Surrogate-model predictions

Within surrogate r²SCAN+rVV10, Pcca BiGaO3(001) on Fm-3m CaF2(110) is found to have a work of interfacial separation of 0.67 J/m^2.

Within surrogate r²SCAN+rVV10, LuPd (110) on a Ti₂GaN (10-11) substrate is found to have a work of interfacial separation of 2.37 J/m^2.

P213 CoSi(111) on 6H SiC(0001)A was studied in surrogate r²SCAN+rVV10 (remark: this method failed a lab check: work of separation), where its work of interfacial separation equals 5.12 J/m^2.

an Os (0001) coating on Li-terminated LiAlO₂ (101) was studied in surrogate r²SCAN+rVV10 (remark: this method failed a lab check: a work of adhesion's change between two substrates), where its work of separation (WoS) equals 0.89 J/m^2.

Within surrogate r²SCAN+rVV10, CoGe₂ (111) on a CuTe (001) substrate is found to have a work of interfacial separation of 0.47 J/m^2.

ThN (100) on an InTe (111) substrate was studied in surrogate r²SCAN+rVV10, where its work of interfacial separation equals 1.71 J/m^2.

Within surrogate r²SCAN+rVV10, ZnWO₄ (110) on a BaTiSi₃O₉ (0001) substrate is found to have a work of interfacial separation of 1.55 J/m^2.

Within surrogate r²SCAN+rVV10, Ni (100) on a Cs₂SnCl₆ (111) substrate (remark: this method failed a lab check: work of separation) is found to have a work of interfacial separation of 1.21 J/m^2.

InPS₄ (100) on a CoF₂ (101) substrate was studied in surrogate r²SCAN+rVV10, where its work of interfacial separation equals 0.45 J/m^2.

a V (110) coating on MoO₂ (−101) was studied in surrogate r²SCAN+rVV10 (remark: this method has passed no lab check, and failed one on pairs that react), where its work of separation (WoS) equals 4.62 J/m^2.

Pm-3m BaNbO3(100) on F-43m ZnSe(100) was studied in surrogate r²SCAN+rVV10 (remark: this method failed a lab check: work of separation), where its work of interfacial separation equals 1.34 J/m^2.

ZrTe (10-11) on a Pd₂Ge (11-21) substrate was studied in surrogate r²SCAN+rVV10, where its work of interfacial separation equals 2.66 J/m^2.

Within surrogate r²SCAN+rVV10, Pb(111) on NiSi2(111) (fluorite structure) (remark: this method has passed no lab check, and failed one on pairs that react) is found to have a work of separation (WoS) of 1.25 J/m^2.

Be (10-11) on a Hf₂Ge (112) substrate was studied in surrogate r²SCAN+rVV10, where its work of interfacial separation equals 2.94 J/m^2.

Within surrogate r²SCAN+rVV10, TaB₂ (0001) on a ScPt₃ (111) substrate is found to have a work of interfacial separation of 5 J/m^2.

SnF₃ (110) on a BaBiO₃ (10-1) substrate was studied in surrogate r²SCAN+rVV10, where its work of interfacial separation equals 1.61 J/m^2.

Ti₃O (10-11) on a Ba₂SnO₄ (001) substrate was studied in surrogate r²SCAN+rVV10 (remark: this method failed a lab check: work of separation), where its work of interfacial separation equals 1.76 J/m^2.

Within surrogate r²SCAN+rVV10, P4/mmm FePd(001) on Fm-3m LiF(100) (remark: this method failed a lab check: work of separation) is found to have a work of interfacial separation of 1.28 J/m^2.

SrPd₅ (10-10) on a LaNi₂ (111) substrate was studied in surrogate r²SCAN+rVV10, where its work of interfacial separation equals 4.01 J/m^2.

Within surrogate r²SCAN+rVV10, Pnma TiSi(110) on Pm-3m NbO(110) is found to have a work of interfacial separation of 2.61 J/m^2.

ThN (100) on a Ti₂GaC (0001) substrate was studied in surrogate r²SCAN+rVV10, where its work of interfacial separation equals 2.41 J/m^2.

Within surrogate r²SCAN+rVV10, NbB (001) on an AgScO₂ (0001) substrate (remark: this method failed a lab check: work of separation) is found to have a work of interfacial separation of 2.35 J/m^2.

Sn (101) on a PdSi (011) substrate was studied in surrogate r²SCAN+rVV10, where its work of interfacial separation equals 1.55 J/m^2.

Within surrogate r²SCAN+rVV10, CuAl₂ (110) on a CsPbCl₃ (100) substrate (remark: this method failed a lab check: work of separation) is found to have a work of interfacial separation of 0.86 J/m^2.

Within surrogate r²SCAN+rVV10, an Al (111) coating on BaWO₄ (101) (remark: this method failed a lab check: a work of adhesion's change between two substrates) is found to have a work of separation (WoS) of 0.58 J/m^2.

RuO₂ (100) on a NdRhO₃ (100) substrate was studied in surrogate r²SCAN+rVV10 (remark: this method failed a lab check: work of separation), where its work of interfacial separation equals 2.58 J/m^2.

Within surrogate r²SCAN+rVV10, P63/mmc Be(10-11) on I-42m Cu2ZnSiTe4(110) (remark: this method failed a lab check: work of separation) is found to have a work of interfacial separation of 1.06 J/m^2.

Within surrogate r²SCAN+rVV10, hexagonal CuAlO₂ (10-10) on a SiS₂ (010) substrate is found to have a work of interfacial separation of 0.24 J/m^2.

ThGe (100) on a MoO₃ (100) substrate was studied in surrogate r²SCAN+rVV10 (remark: this method failed a lab check: work of separation), where its work of interfacial separation equals 1.46 J/m^2.

Within surrogate r²SCAN+rVV10, SrMg (110) on a Pd (110) substrate is found to have a work of interfacial separation of 3.35 J/m^2.

Ge (111) on a CaAgP (0001) substrate was studied in surrogate r²SCAN+rVV10, where its work of interfacial separation equals 1.25 J/m^2.

P4132 Mo3Al2C(100) on Pm-3n V3Sn(100) was studied in surrogate r²SCAN+rVV10, where its work of interfacial separation equals 4.87 J/m^2.